ML-r2SCAN gives intermetallic Ba2Y3 (P-62c) a resistivity–mean free path product along the worst axis of 116 ×10⁻¹⁶ Ω m².

ML-r2SCAN gives InCa3Ba6RbP7 (P1) an estimated lowest direct bandgap of 0.67 eV.

ML-r2SCAN gives Zr3Ni4Te4 (zirconium nickel telluride) (I-42m) a stiffness coefficient c13 of 62 GPa.

ML-r2SCAN gives intermetallic BaAg5Al2 (Immm) a CIELAB lightness L* of 89.4.

ML-r²SCAN+rVV10 predicts that CaMg2As2(0001) on PrNbO4(010) has a dipole-induced potential shift at the interface of 0.16 eV.

ML-r²SCAN+rVV10 gives C9H6OS (Pc) an estimated lowest direct bandgap of 2.72 eV.

ML-r²SCAN+rVV10 with HSE06 band edges predicts that AlTaO4(010) covered by MgGeN2(010) has a ΔEc (MgGeN2 relative to AlTaO4) of 0.60 eV.

ML-r2SCAN gives Fe2Ca3SiO9 (Pmc2_1) a total magnon bandwidth W_mag of 95 meV.